# Properties predicted by machine learning for possibly hypothetical materials

Compound  Space group  Case  Method  Remark  Result
GaAs0.5Sb0.5/InAs0.75Sb0.25 on ZnTe(001)  -  -  ML-HSE06 + SOC  this method failed a lab check  VBO (GaAs0.5Sb0.5 relative to InAs0.75Sb0.25) 0.1 eV
1L-arsenene/HfTe2 interface  -  -  ML-r²SCAN+rVV10  -  work of separation without relaxation 0.2 J/m2
SrCa2TeO6  P21/c  -  ML-r²SCAN  without LO-TO splitting  ω_max(Γ) 719 1/cm
amorphous Ta2O5-ZrO2 (46 mol% Ta2O5, balance ZrO2)  -  -  ML-r²SCAN+rVV10  a learned potential made the glass  ΔEf -3.2 eV/atom
In2Sr3N4  C2/c  -  ML-HSEsol  -  formation energy -0.5 eV/atom
SrNaBP2O8 (0 1 0) surface  Cc  -  ML-r²SCAN  -  surface energy per unit area 0.7 J/m2
ScNaSe2  Pna21  -  ML-r²SCANh  without LO-TO splitting  ω_max(Γ) 296 1/cm
Au2MnMg9O11  P63mc  at 300 K  ML-r²SCAN  -  lattice thermal conductivity κ_pure of isotopically pure material 15 W/(m·K)
Co2NbScTe2 (11-20) surface  R3m  -  an ML model of the study of adsorption in HSE06+D4 (starting from r²SCAN's structures)  -  HSE06-D4 adsorption energy of CO -2.7 eV
S6H6BrN  Pnma  -  ML-r²SCAN+rVV10  -  effective mass of electrons 2.1 mₑ
Zn2MgO3  Immm  Cl-for-O substitution  ML-r²SCAN with HSE06 band edges  further charges may be stable  (+1/0) defect level above the top of the valence band 3.6 eV
amorphous Te71Sb18Ge11  -  -  ML-r²SCAN  a learned potential made the glass  low-frequency dielectric constant 39
ZnGa2Se4  P-42m  -  ML-r²SCAN  -  effective mass of electrons 0.16 mₑ
InGaP (In content 50%)/GaAsP (P content 87.5%) heterostructure, coherently strained to (001)-oriented GaAs0.75P0.25  -  -  ML-HSE06 + SOC  this method failed a lab check  CBO (GaAs0.125P0.875 relative to In0.5Ga0.5P) -0.1 eV
R32 Ni3Se2(10-11) on F-43m GaAs(110)  -  -  ML-r²SCAN+rVV10 with HSE06 band edges  this method failed a lab check  electron Schottky barrier 0.7 eV
stack of two PbBi2Te2S2 monolayers  -  -  ML-r²SCAN+rVV10  this method failed a lab check  ideal work of separation 0.29 J/m2
Er4GeO3  Cmmm  -  ML-r²SCAN+rVV10  -  rigidity modulus 73 GPa
Cu2TiSi2  I4/mmm  -  ML-r²SCAN  without LO-TO splitting  ω_max(Γ) 476 1/cm
Zn2Si2SbAs3  C2  Al-for-Si substitution  an ML model of the study of a defect (r²SCAN, against HSE06's band edges)  further charges may be stable  defect formation energy at mid-gap under the most favorable growth conditions -0.1 eV
Ti2Dy2O7 (2 2 1) surface  C2/c  -  ML-r²SCAN  4f levels left out  ionization potential (IP) 6.7 eV
indium in platinum at 650 K  -  -  ML-r²SCAN  -  free energy change per solute atom on segregation from the bulk to grain boundaries -0.2 eV
Cs2TiTe3  Cmcm  (130) surface  ML-r²SCAN  -  ionization potential (IP) 4.1 eV
In2Sr3Ge3  Cmcm  -  ML-r²SCAN  -  Drude plasma frequency 1.6 eV
CaZnTe2O6  C2/c  -  ML-r²SCAN+rVV10  without LO-TO splitting  ω_max(Γ) 818 1/cm